1. Ti4VS8 in C2/m, (001) slab: ML-r2SCAN surface energy per unit area 0.6 J/m²
2. non-crystalline Si21C15N10H54 (at.%, mass density 2.166 g cm⁻³): ML-r²SCAN+rVV10 (remark: a learned potential made the glass) E_form -0.2 eV per atom
3. Sr2Zn9Te7Se4 in P-3m1: ML-r²SCAN+rVV10 K0 47 GPa
4. ZnGaSP in R3m: ML-G0W0 with spin-orbit coupling estimated E_gap 3.0 eV
5. CsPbCl3(100) covered by NbP(001): ML-r²SCAN+rVV10 with HSE06 band edges (remark: this method failed a lab check) electron injection barrier 0.8 eV
6. KAu3S2 in P-3m1, at 300 kelvin: ML-r²SCAN+rVV10 lattice thermal conductivity κ_pure of isotopically pure material 0.6 W/(m·K)
7. HfO2 with a Ga3Ir overlayer: ML-r2SCAN (remark: a learned potential made the glass) unrelaxed work of separation 1.0 J/m²
8. Sc2Te3 in Fddd, N-for-Te substitution: ML-r²SCAN+rVV10 with HSE06 band edges (remark: further charges may be stable) trap level Et − Ev (1+/0) 0.0 eV